Neural-network predictions for materials that may not exist

SiS2 [I41/acd], S on the Si site (SSi) by ML-HSE (remark: further charges may be stable) → (0/+) CTL above the VBM 1.1 eV
MoMgF8 [P21], Si atom occupying a Mg lattice site (SiMg) by ML-HSE (remark: further charges may be stable) → (0/+) CTL above the VBM 3.8 eV
SrSO4 [Pnma], Cl atom occupying an O lattice site (ClO) by ML-r²SCAN with HSE06 band edges (remark: further charges may be stable) → (0/+) CTL above the VBM 3.7 eV
CaMg3C4O12 [R32], F atom occupying an O lattice site (FO) by ML-HSE (remark: further charges may be stable) → (0/+) CTL above the VBM 4.0 eV
PdCa2O4 [Pbam], F atom occupying an O lattice site (FO) by ML-HSE (remark: further charges may be stable) → (0/+) CTL above the VBM 1.3 eV
spinel Sc2MgS4, Zr atom occupying a Sc lattice site (ZrSc) by ML-DD-RSH-CAM (remark: further charges may be stable) → (0/+) CTL above the VBM 2.8 eV
RhAgO2 [R-3m], Cd atom occupying an Ag lattice site (CdAg) by ML-DD-RSH-CAM (remark: further charges may be stable) → (0/+) CTL above the VBM 2.1 eV
WRbCsSe4 [P21/m], Cs on the W site (CsW) by ML-DD-RSH-CAM (remark: further charges may be stable) → (0/+) CTL above the VBM 1.2 eV
spinel Al2MgSe4, Se self-interstitial (Se_{i}) by ML-HSE (remark: further charges may be stable) → (0/+) CTL above the VBM 0.7 eV
RbSbC2O6 [C2/c], O monovacancy (VO) by ML-DD-RSH-CAM (remark: further charges may be stable) → (0/+) CTL above the VBM 3.8 eV
AlGa2As3 [Cc], As on Al's site by ML-HSE (remark: further charges may be stable) → (0/+) CTL above the VBM 1.0 eV
MgGaF5 [C2221], S on F's site by ML-r²SCAN with HSE06 band edges (remark: further charges may be stable) → (0/+) CTL above the VBM 3.6 eV